These calculated values have been blurred a little, so none is exact.

The entry for the (Hf$_{Al}$ + Hf$_{Al}$) complex in sapphire (Al$_2$O$_3$) records the approximate HSE06 binding energy (positive if they attract) (Hf_Al(-1) + Hf_Al(-1) → Hf_Al–Hf_Al(-2)) as about 1.8 eV.
Approximate r2SCAN predicts the shift of the band offsets (In0.5Ga0.5As less InP) for interfacial Bi occupying As or P lattice sites in the In$_{0.5}$Ga$_{0.5}$As/InP(001) heterostructure (at a coverage of 1.43 × 10¹⁴ atoms cm⁻²) to be about -0.01 eV.
For the 2D heterostructure GeSe/Sb$_2$Te$_2$Se, the electron barrier from the lower sheet into the upper expected from approximate r²SCAN+rVV10 with HSE06 band edges is about 1.1 eV.
Approximate HSE06 predicts the transition level above valence band (+1/0) for Hf on Ge's site next to Y on Ge's site in α-quartz GeO2 (P3121) (remark: Hf_Ge–Y_Ge(0) is lower with its parts further apart; the host may rearrange around Hf_Ge–Y_Ge(+1); a lower state of Hf_Ge–Y_Ge(+1) may be missing) to be about 1.15 eV.
System: the (B$_{Si}$ + P$_{Si}$) complex in β-SiC; functional: approximate HSE06; binding energy (positive if they attract) (between neutral defects): about 2.47 eV.
